Calculated results with some random noise added

approximate HSE06 gives substitutional N on the Se site adjacent to a vacant Zn site in zinc-blende ZnSe (remark: the host may rearrange around N_Se–v_Zn(0); N_Se–v_Zn can rearrange into a lower defect) a binding energy for all-neutral constituents of 0.89 eV. approximate HSE06 predicts that the first-neighbour pair formed by the Re-on-W substitution and one O atom in place of a host Se atom in 2H-WSe2 [P63/mmc] (remark: the donor level of Re_W is probably too deep) has a binding energy (Fermi level at the conduction band's bottom) of -0.48 eV. approximate HSE06 gives a Si_N substitution paired with Ti substituting for Si in beta-Si3N4 an energy lowering upon pairing, Si_N(+1) + Ti_Si(-1) → Si_N–Ti_Si(0) of 1.51 eV. approximate HSE06 predicts that C on Ge's site next to C on Ge's site in diamond-cubic Ge [Fd-3m] has a defect-pair binding energy for C_Ge(0) + C_Ge(0) + 3 e⁻ → C_Ge–C_Ge(-3) of -0.87 eV. approximate HSE06 gives beryllium substituting for gallium next to a gallium vacancy in β-Ga2O3 (remark: Be_Ga–v_Ga(-4) may not be converged; Be_Ga–v_Ga can rearrange into a lower defect; v_Ga can rearrange into a lower defect) a binding energy when E_F lies at the conduction band's bottom of -0.85 eV. approximate HSE06 predicts that vacancy-mediated chlorine diffusion in Y3Al5O12 [Ia-3d] (garnet, on O's site, paired with a vacancy of O, charge +3) has a hopping barrier for long-range diffusion (in all three dimensions) of 2.12 eV. approximate HSE06 gives a H atom at an interstitial site beside Si on the Hf site in hafnon, HfSiO4 a binding energy with the Fermi level at mid-gap of 1.07 eV. approximate HSE06 predicts that Zn on Ga's site next to interstitial H in zinc-blende GaSb has a binding energy (positive if they attract) (Fermi level at mid-gap) of 0.77 eV. approximate HSE06 predicts that hafnium replacing an indium atom paired with silicon substituting for indium in bixbyite In2O3 [Ia-3] has a binding energy of the pair in charge state +2 of -0.18 eV. approximate HSE06 gives an Al_Y substitution paired with F in place of one O atom in cubic Y2O3 a neutral complex dissociation energy of 0.11 eV. approximate r2SCAN predicts that the B interstitial in Cu (fcc) has an energy barrier for diffusion (excluding formation) (in all three dimensions) of 1.01 eV. approximate HSE06 gives Sr on the La sublattice immediately neighbouring Sr at a site normally held by La in rhombohedral LaAlO3 a binding energy of the -2 complex of 0.16 eV.